Estimates for ideal, clean interfaces

Be(0001) on LaAlO3(11−20) (rhombohedral perovskite structure); ML-predicted r2SCAN+rVV10 (remark: this method failed a lab check: a work of adhesion's change between two substrates); ideal work of separation: 1.26 J/m²
Fm-3m TaN(100) on Fd-3m PrMg2(100); ML-predicted r2SCAN+rVV10; ideal work of separation: 2.12 J/m²